Estimated by a model fitted to DFT

ML-r2SCAN+rVV10 run on TaMoN(001)/zinc fluoride (100) (remark: this method failed a lab check: work of separation) finished: work of separation = 1.67 J/m²
ML-r2SCAN+rVV10 run on indium monosulfide (010)/RbHoSe2(11-20) finished: work of separation = 0.67 J/m²
ML-r2SCAN+rVV10 run on P63/mmc Tm(0001) on Im-3m Mo(110) finished: work of separation = 3.61 J/m²
ML-r2SCAN+rVV10 run on Nb2Se(001)/cubic zirconia(111) (remark: this method failed a lab check: work of separation) finished: work of separation = 0.88 J/m²
ML-r2SCAN+rVV10 run on I4/mmm Hf3Te2(001) on I4/mmm NbGa3(112) finished: work of separation = 0.92 J/m²
ML-r2SCAN+rVV10 run on silver(110)/SRO(100) finished: work of separation = 1.39 J/m²
ML-r2SCAN+rVV10 run on samarium(0001)/beryllium oxide (11-20) (remark: this method failed a lab check: work of separation) finished: work of separation = 1.06 J/m²
ML-r2SCAN+rVV10 run on PdGa(110)/silver phosphate (110) (remark: this method failed a lab check: work of separation) finished: work of separation = 1.98 J/m²
ML-r2SCAN+rVV10 run on tantalum diantimonide (20-1)/Nb3Au(100) finished: work of separation = 2.72 J/m²
ML-r2SCAN+rVV10 run on I-42m V3S(110) on I41/amd Mo2N(001) finished: work of separation = 3.17 J/m²
ML-r2SCAN+rVV10 run on HfW2(100)/copper niobium sulfide (110) (remark: this method failed a lab check: work of separation) finished: work of separation = 2.68 J/m²
ML-r2SCAN+rVV10 run on thorium monophosphide (100)/rhodium(111) finished: work of separation = 3.61 J/m²
ML-r2SCAN+rVV10 run on Pm-3m LaPd3(111) on Fd-3m Mg2GeO4(111) (remark: this method failed a lab check: work of separation) finished: work of separation = 2.35 J/m²
ML-r2SCAN+rVV10 run on iron(II,III) oxide (100)/trinickel diselenide (10-11) finished: work of separation = 1.27 J/m²
ML-r2SCAN+rVV10 run on indium tantalate (110)/Cu2SiS3(010) finished: work of separation = 1.3 J/m²
ML-r2SCAN+rVV10 run on Pt(111) on NbSi2(11−21) (C40 structure) (remark: this method has passed no lab check, and failed one on pairs that react) finished: work of separation = 4.74 J/m²